{"compound": "monolayer MoSi2N4 on Bi(01-12)", "method": "ML-r2SCAN+rVV10", "work of separation without relaxation [J m-2]": 0.3}